Machine-learning estimates, not calculations

Q: What does surrogate r2SCAN+rVV10 give for a Cmcm YGe3(010)/Pm-3m BaSnO3(110) stack (remark: this method failed a lab check: work of separation)?
A: The work of separation is 2.46 J/m².

Task: estimate the surrogate r2SCAN+rVV10 result for Pm-3m ScPt(110) on P213 RuSi(110) (remark: this method failed a lab check: work of separation).
Answer: work of separation 3.68 J/m²

Task: estimate the surrogate r2SCAN+rVV10 result for Im-3m Cr(110) on Fm-3m TiC(100).
Answer: work of separation 3.55 J/m²

Q: What does surrogate r2SCAN+rVV10 give for a Pnnm OsAs2(010)/P4/mbm RbAlF4(100) stack?
A: The work of separation is 0.29 J/m².

Q: What does surrogate r2SCAN+rVV10 give for a P6/mmm AlB2(10-11)/Fm-3m HfB12(110) stack?
A: The work of separation is 3.01 J/m².

Task: estimate the surrogate r2SCAN+rVV10 result for a P-3m1 CaMg2Sb2(10-11)/P42/mnm TiO2(101) stack.
Answer: work of separation 0.98 J/m²

Q: What does surrogate r2SCAN+rVV10 give for Fm-3m NdSb(100) on Fm-3m Al(110)?
A: The work of separation is 1.09 J/m².

Q: What does surrogate r2SCAN+rVV10 give for a Pm-3m Sr3SnO(110)/Pm-3m FeCo(110) stack?
A: The work of separation is 1.49 J/m².

Q: What does surrogate r2SCAN+rVV10 give for a Fm-3m Al(100)/P3m1 CuScS2(11-20) stack (remark: this method failed a lab check: work of separation)?
A: The work of separation is 0.95 J/m².

Q: What does surrogate r2SCAN+rVV10 give for a Fm-3m LaSb(100)/P4/nmm TaMoN(001) stack?
A: The work of separation is 1.16 J/m².

Q: What does surrogate r2SCAN+rVV10 give for an I4/mcm Hf2Ge(112)/P-3m1 PtSe2(0001) stack?
A: The work of separation is 2.08 J/m².

Q: What does surrogate r2SCAN+rVV10 give for a P-62m Pd2Si(11-21)/P212121 BaSiO3(001) stack (remark: this method failed a lab check: work of separation)?
A: The work of separation is 1.15 J/m².

Task: estimate the surrogate r2SCAN+rVV10 result for a Pbcn W2C(101)/P-3m1 NiTe2(0001) stack.
Answer: work of separation 2.51 J/m²

Q: What does surrogate r2SCAN+rVV10 give for Fm-3m Pd(111) on P3121 GaPO4(10-10) (remark: this method failed a lab check: work of separation)?
A: The work of separation is 0.8 J/m².

Q: What does surrogate r2SCAN+rVV10 give for a Pm-3m SrTl(100)/Pm-3m CsAu(110) stack (remark: this method failed a lab check: work of separation)?
A: The work of separation is 0.77 J/m².

Q: What does surrogate r2SCAN+rVV10 give for Fm-3m ZrO2(110) on Pnnm OsP2(001)?
A: The work of separation is 1.5 J/m².

Task: estimate the surrogate r2SCAN+rVV10 result for the NbC(001)/Ta(110) interface (remark: this method has passed no lab check, and failed one on pairs that react).
Answer: work of separation 3.94 J/m²

Task: estimate the surrogate r2SCAN+rVV10 result for a Fd-3m HfW2(111)/R-3m NaLuS2(10-14) stack (remark: this method failed a lab check: work of separation).
Answer: work of separation 1.52 J/m²

Q: What does surrogate r2SCAN+rVV10 give for P4mm BaTiO3(100) on F-43m SiGe(110)?
A: The work of separation is 1.12 J/m².

Task: estimate the surrogate r2SCAN+rVV10 result for P6422 TaSi2(0001) on I4/mcm KInTe2(100) (remark: this method failed a lab check: work of separation).
Answer: work of separation 1.2 J/m²

Task: estimate the surrogate r2SCAN+rVV10 result for a P21/c Ca3WO6(010)/P-4m2 CdZnTe2(100) [zincblende (110)] stack.
Answer: work of separation 0.52 J/m²

Task: estimate the surrogate r2SCAN+rVV10 result for a Pm-3m MgAg(110)/Fm-3m CaTe(100) stack (remark: this method failed a lab check: work of separation).
Answer: work of separation 0.61 J/m²

Q: What does surrogate r2SCAN+rVV10 give for a Pm-3m BaNbO3(110)/Fm-3m PbS(100) stack (remark: this method failed a lab check: work of separation)?
A: The work of separation is 0.99 J/m².

Task: estimate the surrogate r2SCAN+rVV10 result for an I4/mcm Ta5Si3(101)/Pm-3m PrB6(111) stack.
Answer: work of separation 3.01 J/m²

Q: What does surrogate r2SCAN+rVV10 give for a C2/m Pt3Si(11-1)/Pbcn BiVO4(010) stack (remark: this method failed a lab check: work of separation)?
A: The work of separation is 0.98 J/m².

Task: estimate the surrogate r2SCAN+rVV10 result for a Pm-3m MgAu(111)/R-3m Cs2O(0001) stack (remark: this method failed a lab check: work of separation).
Answer: work of separation 0.49 J/m²

Q: What does surrogate r2SCAN+rVV10 give for an I4/mmm TiAl3(001)/Pnma Sb2Se3(100) stack (remark: this method failed a lab check: work of separation)?
A: The work of separation is 1.81 J/m².

Task: estimate the surrogate r2SCAN+rVV10 result for an Imm2 Cu2SnTe3(101)/I4/mmm BaO2(001) stack (remark: this method failed a lab check: work of separation).
Answer: work of separation 0.63 J/m²

Q: What does surrogate r2SCAN+rVV10 give for a Pm-3m NdCd(110)/Pnma BaCO3(001) stack (remark: this method failed a lab check: work of separation)?
A: The work of separation is 0.89 J/m².

Q: What does surrogate r2SCAN+rVV10 give for a P4/mmm FePt(100)/Pnma NdGaO3(001) stack (remark: this method failed a lab check: work of separation)?
A: The work of separation is 2.01 J/m².

Task: estimate the surrogate r2SCAN+rVV10 result for an I4/mmm Ca4P2O(101)/R-3m RbLaSe2(0001) stack.
Answer: work of separation 0.74 J/m²

Task: estimate the surrogate r2SCAN+rVV10 result for a Pa-3 PdAs2(100)/P63/mmc Ta4AlC3(0001) stack.
Answer: work of separation 3.29 J/m²